Values estimated by a neural network for materials that may not exist (not simulated directly).

| Compound | Space group | Case | Functional | Remark | Result |
|---|---|---|---|---|---|
| OsSbS | Pbca, No. 61 | substitutional Ga on the Os site, in the growth that favours it most | ML-r2SCAN+rVV10 with HSE06 band edges | further charges may be stable | formation energy for E_F in the middle of the band gap 1.71 eV |
| CdO2 (cadmium peroxide) | Pa-3, No. 205 | substitutional Co on the O site, in the growth that favours it most | ML-r2SCAN with HSE06 band edges | further charges may be stable | formation energy for E_F in the middle of the band gap 3.52 eV |
| GeS2 (germanium disulfide) | I-42d, No. 122 | H interstitial | an ML model of the study of a defect (r2SCAN, against HSE06's band edges) | further charges may be stable | E_form (mid-gap Fermi level, growth conditions favoring the defect) 1.37 eV |
| anticotunnite lithium oxide | - | Ga interstitial, in the growth that favours it most | ML-r2SCAN with HSE06 band edges | further charges may be stable | formation energy for E_F in the middle of the band gap 6.16 eV |
| ScVO4 (scandium vanadate) | Cmcm, No. 63 | substitutional N on the O site, in the growth that favours it most | ML-r2SCAN with HSE06 band edges | further charges may be stable | formation energy for E_F in the middle of the band gap 3.67 eV |
| CuGaOS | P21/c, No. 14 | Bi interstitial | an ML model of the study of a defect (r2SCAN, against HSE06's band edges) | further charges may be stable | E_form (mid-gap Fermi level, growth conditions favoring the defect) 3.15 eV |
| ordered MgGe0.5Si0.5P2 | I-4, No. 82 | substitutional O on the P site, in the growth that favours it most | ML-r2SCAN with HSE06 band edges | further charges may be stable | formation energy for E_F in the middle of the band gap 2.37 eV |
| Bi3SbTe6 | R-3m, No. 166 | substitutional F on the Te site, in the growth that favours it most | ML-r2SCAN+rVV10 with HSE06 band edges | further charges may be stable | formation energy for E_F in the middle of the band gap 1.09 eV |